Q: What does ML-r²SCAN give for YSn₆GePd₃Rh₁₁ (P1̄)?
A: The estimated band gap is 0.00 eV.

Q: What does ML-r2SCAN+rVV10 with HSE06 band edges give for CuS₂(100) on a BiCuS₂(001) substrate (remark: this method failed a lab check)?
A: The electron barrier is 0.29 eV.

Task: estimate the ML-r2SCAN with HSE06 band edges result for the point defect Cuᵢ in Ba₄MgSi₂N₆ (Fddd) (growth conditions giving the lowest defect formation energy) (remark: further charges may be stable).
Answer: formation energy with Fermi level in mid gap 1.90 eV

Task: estimate the ML-r²SCAN result for YZr₃Ti₁₂Nb₆P₂ (P2/c).
Answer: bulk modulus 120 GPa

Q: What does ML-r²SCAN give for rhodium containing dissolved copper at 800 kelvin?
A: The free energy of segregation to grain boundaries is -0.24 eV.

Q: What does ML-r2SCAN+U and HSE06 give for CaFe₃(TiO₃)₄ (R3)?
A: The static dielectric constant is 37.1.

Q: What does ML-r2SCAN+rVV10 give for CsKZn₂Sb₂ (P3̄m1)?
A: The hole mass is 0.33 m_e.

Task: estimate the ML-r2SCAN with hybrid band edges result for an a-Hf₀.₈Sm₀.₂O₁.₃₈N₀.₃₅/4H-SiC gate stack (remark: a learned potential made the glass; this method failed a lab check; 4f levels left out).
Answer: electron barrier 0.29 eV